ML estimates for real and hypothetical materials (not simulated directly).

We ran ML-r2SCAN on YMoRu2 in Fm-3m and found that its E is 130 GPa.